Estimated by a model fitted to DFT

R-3m Pt3Te4(0001) on I4/mmm In(101) was studied in estimated r²SCAN+rVV10, where its work of separation equals 0.68 J/m².
BaCu2S2(101) grown on Na2Se(111) was studied in estimated r²SCAN+rVV10, where its work of separation equals 0.35 J/m².
I4/mcm Ta2B(001) on I41/a BaWO4(001) was studied in estimated r²SCAN+rVV10 (remark: this method failed a lab check: work of separation), where its work of separation equals 1.35 J/m².
LaCuO3(01-12) grown on CaZnF4(001) was studied in estimated r²SCAN+rVV10 (remark: this method failed a lab check: work of separation), where its work of separation equals 1.36 J/m².
CaGe2O5(010) grown on Si(100) was studied in estimated r²SCAN+rVV10, where its work of separation equals 1.5 J/m².
Ta5Si3(101) grown on ZnPtF6(01-12) was studied in estimated r²SCAN+rVV10 (remark: this method failed a lab check: work of separation), where its work of separation equals 4.33 J/m².
Nb5N6(0001) grown on NiTiO3(0001) was studied in estimated r²SCAN+rVV10 (remark: this method failed a lab check: work of separation), where its work of separation equals 4.09 J/m².
AlAs(100) grown on Ge(100) was studied in estimated r²SCAN+rVV10, where its work of separation equals 1.81 J/m².
LaNi2(100) grown on AlInN2(010) [wurtzite (10-10)] was studied in estimated r²SCAN+rVV10 (remark: this method failed a lab check: work of separation), where its work of separation equals 3.06 J/m².
Within estimated r²SCAN+rVV10, HfW2(100) grown on NbAu2(11-20) is found to have a work of separation of 4.86 J/m².
Within estimated r²SCAN+rVV10, CuSe2(101) grown on TiAl3(001) is found to have a work of separation of 2.73 J/m².
Within estimated r²SCAN+rVV10, RbF(100) grown on Bi2MoO6(100) is found to have a work of separation of 0.5 J/m².
Within estimated r²SCAN+rVV10, C2/c Pd5B2(100) on P63/mmc WSe2(0001) (remark: this method failed a lab check: work of separation) is found to have a work of separation of 1 J/m².
Within estimated r²SCAN+rVV10, Nb4AlC3(0001) grown on SrAg5(0001) is found to have a work of separation of 2.77 J/m².
GdScO3(001) grown on BaSnO3(110) was studied in estimated r²SCAN+rVV10, where its work of separation equals 3.2 J/m².
Within estimated r²SCAN+rVV10, Ag(111)/Ta-terminated Ta2N(0001) (ε-Fe2N structure) (remark: this method has passed no lab check, and failed one on pairs that react) is found to have a work of separation of 3.22 J/m².
Within estimated r²SCAN+rVV10, P213 RhSi(110) on R-3 CaSnO3(10-14) (remark: this method failed a lab check: work of separation) is found to have a work of separation of 1.64 J/m².
Within estimated r²SCAN+rVV10, rhombohedral Al2O3(0001) grown on IrF3(0001) is found to have a work of separation of 2.8 J/m².
MoP(0001) grown on YB6(111) was studied in estimated r²SCAN+rVV10, where its work of separation equals 3.87 J/m².
Nb5B6(010) grown on TiTe2(0001) was studied in estimated r²SCAN+rVV10, where its work of separation equals 2.15 J/m².
Within estimated r²SCAN+rVV10, NbSe2(0001) grown on cubic CdS(110) (remark: this method failed a lab check: work of separation) is found to have a work of separation of 0.3 J/m².
Within estimated r²SCAN+rVV10, P4/mmm Ba2Nb5O9(001) on Pm-3m NiAl(111) is found to have a work of separation of 1.65 J/m².
Within estimated r²SCAN+rVV10, ZrGe(110) grown on CaHBr(001) (remark: this method failed a lab check: work of separation) is found to have a work of separation of 0.3 J/m².
Within estimated r²SCAN+rVV10, Ni(111)/Nb2O5(110) (B-type pentoxide structure) (remark: this method failed a lab check: a work of adhesion's change between two substrates) is found to have a work of separation of 1.3 J/m².
TiAl3(101) grown on BaAg5(0001) was studied in estimated r²SCAN+rVV10, where its work of separation equals 2.34 J/m².
ZrSiSe(001) grown on RbLuS2(10-14) was studied in estimated r²SCAN+rVV10 (remark: this method failed a lab check: work of separation), where its work of separation equals 0.36 J/m².
TiRu(111) grown on InGaO3(0001) was studied in estimated r²SCAN+rVV10 (remark: this method failed a lab check: work of separation), where its work of separation equals 2.61 J/m².
Within estimated r²SCAN+rVV10, cubic C(110) grown on Mg2Si(110) is found to have a work of separation of 2.81 J/m².
Within estimated r²SCAN+rVV10, Hf(10-11) grown on Fe4N(110) is found to have a work of separation of 3.99 J/m².
Fd-3m YIr2(110) on I-42d ZnSnSb2(110) was studied in estimated r²SCAN+rVV10 (remark: this method failed a lab check: work of separation), where its work of separation equals 2.72 J/m².
Within estimated r²SCAN+rVV10, IrSi(101) grown on Ta2C(0001) is found to have a work of separation of 4.93 J/m².
Within estimated r²SCAN+rVV10, LuIr2(100) grown on BeO(10-10) (remark: this method failed a lab check: work of separation) is found to have a work of separation of 1.24 J/m².